Surrogate-model predictions

formula, theory, remark, result
Fm-3m ScSe(100) on Fm-3m TiN(100), ML-predicted r2SCAN+rVV10, -, ideal work of separation (W_sep) 0.8 J/m²
cubic GeTe(100) deposited on Cu2CdGeSe4(001), ML-predicted r2SCAN+rVV10, -, ideal work of separation (W_sep) 0.5 J/m²
CoSi2(110) deposited on TiRe(110), ML-predicted r2SCAN+rVV10, -, ideal work of separation (W_sep) 4.8 J/m²
SnO2(110) deposited on YPtSb(100), ML-predicted r2SCAN+rVV10, -, ideal work of separation (W_sep) 1.9 J/m²
Ru(10-11) deposited on NiMnSb(111), ML-predicted r2SCAN+rVV10, -, ideal work of separation (W_sep) 4.3 J/m²
NdZn(110) deposited on Li(100), ML-predicted r2SCAN+rVV10, -, ideal work of separation (W_sep) 1.3 J/m²
Re(10-11) deposited on Sr3V2O8(0001), ML-predicted r2SCAN+rVV10, this method failed a lab check: work of separation, ideal work of separation (W_sep) 1.3 J/m²
YbHg(100) deposited on SrCl2(111), ML-predicted r2SCAN+rVV10, this method failed a lab check: work of separation, ideal work of separation (W_sep) 0.3 J/m²
BaAu2P4(111) deposited on GeSe(001), ML-predicted r2SCAN+rVV10, -, ideal work of separation (W_sep) 1.1 J/m²
Ti3Al(10-10) deposited on Nb(110), ML-predicted r2SCAN+rVV10, -, ideal work of separation (W_sep) 4 J/m²
NbB2(0001) deposited on ZrSi2(010), ML-predicted r2SCAN+rVV10, -, ideal work of separation (W_sep) 5.4 J/m²
Ni3Sn4(100) deposited on AlF3(10-11), ML-predicted r2SCAN+rVV10, this method failed a lab check: work of separation, ideal work of separation (W_sep) 0.6 J/m²
Ir2Si(010) deposited on Mo3Te4(10-11), ML-predicted r2SCAN+rVV10, -, ideal work of separation (W_sep) 1.3 J/m²
Si3N4(0001) (α-silicon nitride structure)–Ti(0001) interface, ML-predicted r2SCAN+rVV10, this method failed its lab check, separation work 4.1 J/m²
Fm-3m Ir(100) on P6/mmm LaGa2(10-12), ML-predicted r2SCAN+rVV10, -, ideal work of separation (W_sep) 4 J/m²
LaCuO3(01-12) deposited on Mo2GaC(0001), ML-predicted r2SCAN+rVV10, -, ideal work of separation (W_sep) 5.9 J/m²
ScB2(0001) deposited on InTe(110), ML-predicted r2SCAN+rVV10, -, ideal work of separation (W_sep) 2.3 J/m²
Nb4O5(101) deposited on SrPd5(10-10), ML-predicted r2SCAN+rVV10, -, ideal work of separation (W_sep) 2.8 J/m²
YB6(111) deposited on HfTe2(0001), ML-predicted r2SCAN+rVV10, -, ideal work of separation (W_sep) 0.5 J/m²
YPO4(100) (zircon structure)–Ba(110) interface, ML-predicted r2SCAN+rVV10, this method failed a lab check: a work of adhesion's change between two substrates, separation work 0.9 J/m²
Ca(110) deposited on Dy2O2Te(103), ML-predicted r2SCAN+rVV10, this method failed a lab check: work of separation, ideal work of separation (W_sep) 1.4 J/m²
SrMoO4(112) (scheelite structure)–K(110) interface, ML-predicted r2SCAN+rVV10, this method failed a lab check: a work of adhesion's change between two substrates, separation work 0.6 J/m²
cubic GaN(100) deposited on BP(100), ML-predicted r2SCAN+rVV10, -, ideal work of separation (W_sep) 5.7 J/m²
I41/amd WB(112) on P-6m2 TaN(10-10), ML-predicted r2SCAN+rVV10, -, ideal work of separation (W_sep) 2.2 J/m²